Estimated by a model fitted to DFT

Within ML-estimated HSE06, Si occupying one Zr site next to the Na interstitial in monoclinic ZrO2 in P21/c (remark: shallow levels aren't counted) is found to have a +1/-1 level below the conduction band minimum of 0.63 eV.
Vanadium hopping between interstitial positions in monoclinic gallium oxide in C2/m (β-phase, q = +2) was studied in estimated HSE06, where its migration barrier equals 1.15 eV.
An extra H atom between lattice sites and Na occupying one In site side by side in bixbyite In2O3 was studied in ML-HSE06 (remark: shallow levels aren't counted), where its transition level above valence band (+1/0) equals 0.53 eV.
Substitutional Pd on the Si sublattice paired with a V_Si vacancy in 4H-SiC in P63mc was studied in estimated HSE06 (remark: shallow levels aren't counted), where its (-2/-3) level measured from the valence band maximum equals 2.68 eV.
Within ML-HSE06, the P_As-V_Ga pair in In0.5Ga0.5As, with In and Ga in alternate (001) planes (the real alloy is mostly random) (remark: shallow levels aren't counted) is found to have an energy of the -1/-2 transition below the conduction band bottom of 0.24 eV.
One Ga atom in an interstitial position and one Fe atom in an interstitial position on neighbouring sites in wurtzite GaN in P63mc was studied in ML-estimated HSE06, where its reaction energy gain for Fe_i(+1) + Ga_i(+1) → Fe_i–Ga_i(+2) equals 0.28 eV.
Within surrogate r2SCAN, interstitial Bi diffusion in HfO2 in P21/c (monoclinic, charge 0) is found to have a migration enthalpy of 1.95 eV.
Within ML-estimated HSE06, Ge in place of one Zn atom next to a vacancy on the Se site in zinc-blende ZnSe (remark: shallow levels aren't counted) is found to have a +2/0 thermodynamic level (from VBM) of 1.29 eV.